Neural-network predictions for materials that may not exist.

[ML-r2SCAN+rVV10] orthorhombic LuKCs2As2 [Ibam, #72]: effective hole mass = 0.98 m0
[ML-r2SCAN+rVV10] orthorhombic GaLaCa2Te5 [Cmc21, #36]: effective hole mass = 0.79 m0
[ML-r²SCAN] tetragonal CuLi3Cs4Se2S2 [P-4m2, #115]: effective hole mass = 1.66 m0
[ML-r²SCAN] trigonal Cs3SbAs2O8 [P-3m1, #164]: effective hole mass = 2.60 m0
[ML-r2SCAN+rVV10] triclinic C12H15N3Se [P-1, #2]: effective hole mass = 7.6 m0
[ML-r²SCAN] KPbBrF2 [Cmcm]: effective hole mass = 2.83 m0
[ML-r²SCAN] trigonal HgGdNaF6 [P3, #143]: effective hole mass = 7.7 m0
[an ML model of a calculation of effective masses (r2SCAN on HSE06's structure, without spin-orbit coupling)] monoclinic InMgSiN3 [P21, #4]: mean hole effective mass m_h* = 1.78 m0
[ML-r²SCAN] trigonal Ca3P2O8 [P-3m1, #164]: effective hole mass = 2.69 m0
[ML-r²SCAN] monoclinic Al3Sm3Ba2Si2O15 [Pm, #6]: effective hole mass = 4.5 m0
[ML-r²SCAN] monoclinic InSO5H [C2/c, #15]: effective hole mass = 3.8 m0
[ML-r2SCAN+rVV10] C18H12BrCl5O [P-1]: effective hole mass = 8.5 m0
[ML-r²SCAN] orthorhombic Cr3Y2O12 [Fddd, #70]: effective hole mass = 8.8 m0
[ML-r2SCAN+rVV10] cubic Rb3FTe [Pm-3m, #221]: effective hole mass = 1.18 m0
[ML-r²SCAN] CaAsS3 [P21/c]: effective hole mass = 2.22 m0
[ML-r2SCAN+rVV10] monoclinic AlCd4PTe4 [Cm, #8]: effective hole mass = 0.55 m0
[ML-r²SCAN] Ruddlesden–Popper Zr2Ba3O7: effective hole mass = 2.88 m0
[ML-r2SCAN+rVV10] rhombohedral Ga7S10 [R3, #146]: effective hole mass = 4.9 m0
[ML-r2SCAN+U] triclinic Hf5MgO10 [P1, #1]: effective hole mass = 2.56 m0
[ML-r2SCAN+U] orthorhombic Ga4SrRaO8 [Imm2, #44]: effective hole mass = 5.8 m0
[ML-r2SCAN+rVV10] monoclinic Mg2Sr2Sb3 [C2/m, #12]: effective hole mass = 0.44 m0
[ML-r²SCAN] triclinic Co2In2AcNa3Se11 [P-1, #2]: effective hole mass = 2.49 m0
[an ML model of a calculation of effective masses (r2SCAN on HSE06's structure, without spin-orbit coupling)] ZnReO3 [R32]: mean hole effective mass m_h* = 2.17 m0
[ML-r2SCAN+rVV10] triclinic IrRbH2Cl8 [P-1, #2]: effective hole mass = 5.5 m0